# Output of a DFT surrogate for real and hypothetical materials (not simulated directly)

ML-r2SCAN predicts that TaC deposited on InGaAs2(001) has an interface energy of 1.28 J m-2.

ML-r2SCAN predicts that V3Rh deposited on InGaAs2(110) has an interface energy of 0.95 J m-2.

ML-r2SCAN predicts that YIn3 deposited on GaAs(100) has an interface energy of 0.11 J m-2.

ML-r2SCAN predicts that HfN on ZnS(001) has an interface energy of 0.43 J m-2.

ML-r2SCAN predicts that Tl on InAlAs2(110) has an interface energy of 0.58 J m-2.

ML-r2SCAN gives Mo3Si deposited on GaN(0001) an interface energy of 1.86 J m-2.

ML-r2SCAN predicts that TaNi3 deposited on c-BN(110) has an interface energy of 3.89 J m-2.

ML-r2SCAN predicts that Cu2Sb deposited on InGaP2(001) has an interface energy of 0.51 J m-2.

ML-r2SCAN predicts that ZrZn2 deposited on CdSe(0001) has an interface energy of -0.28 J m-2.

ML-r2SCAN predicts that ScH2 deposited on Si(110) has an interface energy of 0.74 J m-2.

ML-r2SCAN predicts that TaCr2 on c-BN(001) has an interface energy of 3.76 J m-2.

ML-r2SCAN gives YGa deposited on c-BN(110) an interface energy of 2.63 J m-2.

ML-r2SCAN predicts that Mo deposited on ZnS(001) has an interface energy of 1.40 J m-2.

ML-r2SCAN predicts that La3In deposited on ZnO(000-1) has an interface energy of -6.32 J m-2.

ML-r2SCAN predicts that YPd3 on Ga2AsSb(001) has an interface energy of 0.16 J m-2.

ML-r2SCAN predicts that Cr on Si(001), with segregated Er has an interface energy of 0.79 J m-2.

ML-r2SCAN predicts that ZrNi2Si2 deposited on Si(100), with S segregated at the interface has an interface energy of 1.09 J m-2.

ML-r2SCAN gives TiSi on AlSb(110) an interface energy of 1.28 J m-2.

ML-r2SCAN gives TaN deposited on β-Ga2O3(001) an interface energy of -2.19 J m-2.

ML-r2SCAN gives ZrNi2Si2 on Si(111), with segregated Ba an interface energy of 0.88 J m-2.

ML-r2SCAN predicts that RuZn3 deposited on In2AsP(001) has an interface energy of 0.77 J m-2.

ML-r2SCAN predicts that V4As3 deposited on Ge(111) has an interface energy of 1.07 J m-2.

ML-r2SCAN gives Ti2In5 on AlN(000-1) an interface energy of 1.79 J m-2.

ML-r2SCAN gives Nb3Rh deposited on Si(111), with In segregated at the interface an interface energy of 0.13 J m-2.